Predictions of a model fitted to DFT for materials that may not exist:

Calculations on ScCu2Y3 (P4/mmm, tetragonal) with ML-r2SCAN meta-GGA yield a phonon-limited resistivity at 300 K of 56 μΩ cm.
Calculations on a largely disordered NiTc gate electrode on a-HfO2 with ML-r2SCAN meta-GGA (remark: a learned potential made the glass) yield a unrelaxed work of separation of 2.36 J/m².
Calculations on single-layer SnS2 supported on AuAl2 (111) with ML-r2SCAN+rVV10 yield a unrelaxed work of separation of 3.06 J/m².
Calculations on Ba2AmNbO6 (I4/m, tetragonal) with ML-r2SCAN meta-GGA yield a mean electron effective mass of 2.9 m_e.
With ML-r2SCAN with HSE06 band edges, we obtain for gallium at the tin position in Mg2SnGeP4 (I-4, tetragonal) (in the growth that favours it most) (remark: further charges may be stable) a formation energy with Fermi level in mid gap of 0.44 eV.
Calculations on an Au3V gate electrode on a-Al2O3 with ML-r2SCAN meta-GGA (remark: a learned potential made the glass) yield a unrelaxed work of separation of 0.85 J/m².
Calculations on a CoPd7(110) slab (Fm-3m, cubic) with ML-RPBE yield an adsorption energy of OH by RPBE of 0.29 eV.
Calculations on W(110) on Sr2TiO4(001) (K2NiF4 structure) with ML-r2SCAN+rVV10 with HSE06 band edges yield an electron barrier of -0.19 eV.
With ML-r2SCAN meta-GGA, we obtain for gadolinium oxytelluride (C2/c, monoclinic) a shear modulus of 36.9 GPa.
Calculations on single-layer PdS2 supported on Fe (110) with ML-r2SCAN+rVV10 with HSE06 band edges (remark: this method failed a lab check) yield an electron barrier of 0.92 eV.
Calculations on an amorphous SiO2/HfO2 gate stack with 50% Nb–50% La oxide dipole layer with ML-r2SCAN meta-GGA (remark: a learned potential made the glass; this method failed a lab check; the HfO2 is largely crystalline) yield a threshold shift of -0.374 V.
With ML-r2SCAN+rVV10, we obtain for CoGeO (I4/mmm) a formation energy of -0.61 eV/atom.
Calculations on In0.9375Ga0.0625As/In0.25Al0.75As0.875P0.125 on In0.375Al0.625As(001) with ML-HSE06+SOC (remark: this method failed a lab check) yield a hole barrier from the first layer into the second of 0.56 eV.
Calculations on crystalline ScTiN2 on amorphous ZrO2 with 4.5 O/nm² between them with ML-r2SCAN meta-GGA (remark: a learned potential made the glass; this method failed a lab check) yield an effective work function of 3.98 eV.
With ML-r2SCAN with hybrid band edges, we obtain for a-Ta0.6Dy0.4O2.1 on InAlAs2 (remark: a learned potential made the glass; this method failed a lab check; 4f levels left out) an electron barrier of 1.35 eV.
Calculations on Ba2Pd3As3 (Immm) with ML-r2SCAN meta-GGA yield a formation energy of -0.91 eV/atom.